Predictions of a model fitted to DFT for known or invented materials:

Formula & Space group & Case & Method & Remark & Result \\
\hline
YHfAl(001) slab & I4/mmm, No. 139 & - & ML-DFT-r2SCAN & - & vacuum work function 2.83 eV \\
Be(0001) on Ta2O5(110) (B-type pentoxide structure) & - & - & ML-r2SCAN+rVV10 with HSE06 band edges & - & Schottky barrier height for electrons 1.60 eV \\
KMnTiCl$_6$ & C2/c, No. 15 & - & ML-r2SCAN+U+rVV10 & - & hole effective mass 12.8 m_0 \\
InMo3N5 & P63/mmc & (21-30) surface & ML-DFT-r2SCAN & - & vacuum work function 4.48 eV \\
a-Cu$_{0.45}$La$_{0.41}$Ca$_{0.14}$ & - & - & ML-DFT-r2SCAN & a learned potential made the glass & energy of formation -0.05 eV atom⁻¹ \\
KCuS & Pmma & at 300 K & ML-r2SCAN+rVV10 & - & lattice contribution to thermal conductivity in the isotopically pure limit 1.80 W/(m K) \\
Hg$_x$Cd$_{1-x}$S (x = 0.1875)/InP$_{1-x}$Sb$_x$ (x = 0.1875) (substrate: InP(001)) & - & - & ML-HSE06+SOC & this method failed a lab check & conduction band step from the first layer to the second layer 0.30 eV \\
Y$_6$AuS$_5$ & C2/m, No. 12 & - & ML-DFT-r2SCAN & - & electron-phonon resistivity at 300 K 57 μΩ·cm \\
InGa3(BO3)4 & R32 & - & ML-DFT-r2SCAN & - & hole effective mass 6.1 m_0 \\
La$_2$YZr$_3$Ta$_3$O$_{18}$(010) slab & Cm, No. 8 & - & ML-DFT-r2SCAN & - & E$_{surf}$ 1.33 J m-2 \\
GaIn2Sb3 & Cc & In on Ga's site, in the growth that favours it most & ML-r2SCAN+rVV10 with HSE06 band edges & further charges may be stable & formation energy (E$_F$ = E$_g$/2) 0.01 eV \\
CuGaAl$_2$O$_5$ & C2/m, No. 12 & - & ML-r2SCAN and HSE06 & - & electronic dielectric constant 3.59 \\
bilayer ScHCl & - & - & ML-r2SCAN+rVV10 & this method failed a lab check & ideal work of separation 0.232 J m-2 \\
BaPd$_2$S$_4$ & P2$_1$/m, No. 11 & N atom occupying a S lattice site, in the growth environment that most promotes this defect & ML-r2SCAN with HSE06 band edges & further charges may be stable & formation energy (E$_F$ = E$_g$/2) 3.03 eV \\
PdCuSb$_2$ & P$\bar{3}$m1, No. 164 & - & ML-PBEsol+SOC & - & electron-phonon resistivity at 300 K 12.2 μΩ·cm \\
Mg$_2$BrCl$_3$ & R$\bar{3}$m, No. 166 & missing Cl atom & ML-DFT-HSE06 & further charges may be stable & charge-state transition level (0/1+) referenced to the VBM 4.61 eV \\
Ti3Co5 & Cmmm & - & ML-DFT-r2SCAN & - & bulk modulus B$_0$ 173 GPa \\
CaSn0.5Ge0.5O3/Ba0.5Pb0.5Sn0.25Ti0.75O3 on NdScO3(001) & - & - & an ML model of a dielectric-dependent hybrid+SOC & this method failed a lab check & conduction band step from the first layer to the second layer -0.23 eV \\
P-3m1 CaZn2P2(10-11) on Im-3 IrP3(100) & - & - & ML-r2SCAN+rVV10 with HSE06 band edges & - & valence band step from the substrate to the film -0.68 eV \\
Na2LiBe2F7 & P-421m & (110) surface, from the bulk band edges & ML-DFT-HSE06 & - & VBM depth below vacuum 10.09 eV \\
a-SiO$_2$ with a Be$_3$Pt metal gate & - & - & ML-DFT-r2SCAN & a learned potential made the glass & unrelaxed work of separation 2.13 J m-2 \\
melt-quenched amorphous Si$_{0.53}$Al$_{0.26}$Y$_{0.21}$O$_{1.765}$ & - & - & ML-DFT-r2SCAN & a learned potential made the glass & ΔE$_f$ -3.15 eV atom⁻¹ \\
V$_9$C$_{38}$ & P$\bar{3}$, No. 147 & - & ML-DFT-r2SCAN & - & E$_f$ 0.05 eV atom⁻¹ \\
Sr$_3$BeO$_4$ & Pm$\bar{3}$m, No. 221 & - & ML-HSE06 with spin-orbit coupling where it matters, over all directions & - & effective mass of electrons 0.47 m_0 \\
NaTaO$_3$/NaNbO$_3$ (substrate: LSAT(001)) & - & - & an ML model of a dielectric-dependent hybrid+SOC & this method failed a lab check & valence band step from the second layer to the first layer -0.20 eV \\
Cd$_3$Te$_2$Se & P3m1, No. 156 & - & ML-r2SCAN and r2SCAN+rVV10 & - & electronic dielectric constant 7.30 \\
gallium telluride (GaTe) & C2/m, No. 12 & Th interstitial & an ML model of the study of a defect (r2SCAN+rVV10, against HSE06's band edges) & further charges may be stable & formation energy of the defect with the Fermi level at mid-gap, under growth conditions that favour it 3.31 eV \\
LuYB$_2$O$_6$ & C2/m, No. 12 & - & ML-r2SCAN, with HSE06's ε∞ & - & total (electronic + ionic) dielectric constant 10.8 \\
amorphous Hf84Zr10Si6 oxynitride with 41% N & - & - & ML-r2SCAN+rVV10 & a learned potential made the glass & material density 9.22 g/cm³ \\
a-Zr$_{0.7}$Nb$_{0.3}$O$_{2.15}$/InGaAs$_2$ interface & - & - & ML-r2SCAN with hybrid band edges & a learned potential made the glass; this method failed a lab check & electron injection barrier 1.87 eV \\
Ta2ZnSiRu3 & R3m & - & ML-r2SCAN+rVV10 & - & bulk modulus B$_0$ 248 GPa \\
a-ZrO$_2$ with a largely disordered Cu$_3$Ba metal gate, interfacial oxygen 2 nm⁻² & - & - & ML-DFT-r2SCAN & a learned potential made the glass; this method failed a lab check & effective work function (EWF) 3.57 eV \\